Values estimated by a neural network for real and hypothetical materials (not calculations):

[ML-DFT-r2SCAN] Cr3Rh3SiAs2 in #189: predicted band-gap energy = 0.00 eV
[ML-DFT-r2SCAN] Mg2Au/GaAs (100) stack: γ_int = 0.54 J/m2
[ML-r2SCAN with hybrid band edges] Zr0.7Sr0.3O1.24N0.31 in contact with Si (remark: a learned potential made the glass; this method failed a lab check): conduction-band offset ΔEc (barrier for electrons) = 1.18 eV
[ML-DFT-r2SCAN] HgSn2 in P-3m1: intrinsic resistivity at 300 K = 15.6 μΩ-cm
[ML-r2SCAN+rVV10 with HSE06 band edges] monolayer BiOCl on Sb(01-12) (remark: this method failed a lab check): Schottky barrier height for electrons = -0.17 eV
[ML-DFT-r2SCAN] Sb2Te2S in R-3m, neutral Te vacancy, Te-rich: E_f = 1.47 eV
[ML-r2SCAN+rVV10 with HSE06 band edges] ScInS3 in #36, Au on the Sc site (AuSc) (remark: further charges may be stable): donor level (0/+) above Ev = 0.37 eV
[ML-DFT-r2SCAN] CaLaPd6B in #216: ΔEf = -0.70 eV per atom
[ML-DFT-r2SCAN] ordered Cd0.2Mg0.8Se0.8Te0.2 in #44: predicted band-gap energy = 2.17 eV
[ML-r2SCAN+rVV10 with HSE06 band edges] P-4m2 InGaAs2(100) [zincblende (110)] on Fd-3m C(100): valence-band edge of InGaAs2 above that of C = 0.28 eV
[ML-r2SCAN+rVV10 with HSE06 band edges] 1L BiOBr contacted by Os (0001) (remark: this method failed a lab check): Schottky barrier height for electrons = -0.36 eV
[ML-DFT-r2SCAN] Y3Rh9Ge3B2 in #189: ΔEf = -0.87 eV per atom
[ML-DFT-HSE06] Sr2GeO4 in #62, Ge monovacancy (VGe) (remark: further charges may be stable): acceptor level (-/0) above Ev = 2.95 eV
[ML-DFT-r2SCAN] amorphous SiO2/HfO2 with a mixed-oxide dipole layer (75% Ho, 25% Nb) (remark: a learned potential made the glass; this method failed a lab check; the HfO2 is largely crystalline): ΔVt = -0.228 V
[ML-r2SCAN with hybrid band edges] HfO1.45N0.36 in contact with SiGe3 (remark: a learned potential made the glass; this method failed a lab check): conduction-band offset ΔEc (barrier for electrons) = 1.88 eV
[ML-DFT-HSE06] Rb2NaSc6F21 in #5: optical permittivity ε_opt = 2.09
[ML-DFT-r2SCAN] TmNbO4(11-20) in #187, from the bulk band edges (remark: 4f levels left out): ionisation energy = 6.48 eV
[ML-DFT-r2SCAN] Co5Rh3 in C2/c, neutral Co vacancy, Co-rich: E_f = 1.60 eV
[ML-r2SCAN+rVV10 with HSE06 band edges] MoC (10-11)/MgCN2 (01-12) contact (remark: this method failed a lab check): Schottky barrier height for electrons = 1.94 eV
[ML-r2SCAN with HSE06's shift] amorphous Zr65Si27Ti8 oxide (remark: a learned potential made the glass; this method failed a lab check): predicted Tauc gap energy ET = 4.70 eV
[ML-r2SCAN+rVV10] Au (111) in contact with monoclinic tungsten trioxide-type WO3 (−101) (remark: this method failed a lab check): work of interfacial separation per unit area = 0.37 J/m2
[ML-DFT-HSE06] a-Se51As27Sb12S6Ge4 (remark: a learned potential made the glass): predicted electronic band gap ignoring tail states = 2.15 eV
[ML-r2SCAN with HSE06 band edges] VNi2Ga/SiGe (110) stack (remark: this method failed a lab check): Schottky barrier height for electrons = 0.60 eV
[ML-r2SCAN+rVV10] 1L ZrSe3 contacted by TaC (100): rigid work of separation = 1.32 J/m2
[ML-r2SCAN+rVV10 with HSE06 band edges] PdCoO2 (0001)/Sr3Sn2O7 (100) contact (remark: this method failed a lab check): Schottky barrier height for electrons = 0.61 eV
[ML-r2SCAN+rVV10] Y3InSb2Te4 in #123: shear modulus G = 30.2 GPa
[ML-DFT-r2SCAN] TiGeF6 in #146: effective mass of a hole (m*h) = 2.27 m_e
[ML-DFT-r2SCAN] Sn in #141, isolated Y solute atom: E_sol relative to the pure solute element = -1.18 eV
[ML-DFT-r2SCAN] CsTaP2(100) in #122: surface formation energy = 0.59 J/m2
[ML-r2SCAN with hybrid band edges] Ta0.6Ge0.4O2.3 in contact with GaAs (remark: a learned potential made the glass; this method failed a lab check): conduction-band offset ΔEc (barrier for electrons) = 1.38 eV
[ML-r2SCAN+rVV10 with HSE06 band edges] ZnTe (111)B/rhombohedral Sb2Se3 (0001), fit 2: valence-band edge of ZnTe above that of Sb2Se3 = 0.52 eV
[ML-DFT-HSE06] SiC in #216, P on the Si site (PSi) (remark: further charges may be stable): acceptor level (-/0) above Ev = 2.72 eV